According to ML-r2SCAN+U and HSE06, Cr$_8$Cu$_7$AuO$_{16}$ (No. 166) has a static dielectric constant of 9.0.

According to ML-DFT-r2SCAN, CaCdS2 (R3m) has a static dielectric constant of 8.1.

According to ML-HSEsol, InAl$_2$N$_3$ (No. 36) has a static dielectric constant of 9.3.

At the ML-DFT-r2SCAN level, CaMnIn$_2$Sn$_2$O$_7$ (No. 4) shows a static dielectric constant of 15.8.